formula  space group  system  method  remark  result
Y6Zr14ScRh6  #164  -  ML-r²SCAN  -  G-modulus 35 GPa
Zr3Ni6Al5  #59  -  ML-r²SCAN  -  ΔE_f -0.6 eV atom⁻¹
monolayer ZrS3 on PdBi2  -  -  ML-r2SCAN+rVV10 with HSE06 band edges  this method failed a lab check  φ_Bn 0.1 eV
Fm-3m KF(100) on Pnma YFeO3(100)  -  -  ML-r2SCAN+rVV10 with HSE06 band edges  -  valence band offset E_v(KF) − E_v(YFeO3) -3.4 eV
c-BN (001) covered by TiCu2Al  -  -  ML-r²SCAN  -  interface energy E_int 3.3 J m-2
Fm-3m TaC(100) on P-1 HfZrO4(110) [baddeleyite (110)]  -  -  ML-r2SCAN+rVV10 with HSE06 band edges  this method failed a lab check  φ_Bn 1.4 eV
P-3m1 TiSe2(0001) on I-42d CuGaSe2(101)  -  -  ML-r2SCAN+rVV10  this method failed a lab check  ideal work of separation 0.2 J m-2
Bi6GeTe10  #166  point defect H_i  ML-HSE06  further charges may be stable  trap level E_t − E_v (0/-1) 0.8 eV
TaAl3V4Ge8  P21  (301) surface  ML-r²SCAN  -  electron work function 4.4 eV
MgZnGeSe4  #82  -  ML-r²SCAN  -  G-modulus 20 GPa
PbHfO3/NaSbO3 heterojunction grown on Ba0.5Pb0.5TiO3(001)  -  -  an ML model of a dielectric-dependent hybrid with spin–orbit coupling  this method failed a lab check  conduction band offset E_c(NaSbO3) − E_c(PbHfO3) -1.7 eV
Li2CdAl4Te8  C2  -  ML-r2SCAN+rVV10  -  predicted band-gap energy 2.3 eV